Estimates for ideal, clean interfaces

Q: What does ML-estimated r²SCAN+rVV10 give for the hexagonal ZnO(10-10)/orthorhombic Na2PtO2(011) interface?
A: The work of separation is 1.67 J m⁻².

Task: estimate the ML-estimated r²SCAN+rVV10 result for Pt(001) bonded to W-terminated tungsten carbide-type WC(0001) (remark: this method has passed no lab check, and failed one on pairs that react).
Answer: work of separation 6.02 J m⁻²

Task: estimate the ML-estimated r²SCAN+rVV10 result for the tetragonal VNi3(001)/cubic Rb2TeCl6(100) interface (remark: this method failed a lab check: work of separation).
Answer: work of separation 0.54 J m⁻²

Task: estimate the ML-estimated r²SCAN+rVV10 result for P-6m2 NbN(10-10) on Cmc21 MoP2(111).
Answer: work of separation 1.34 J m⁻²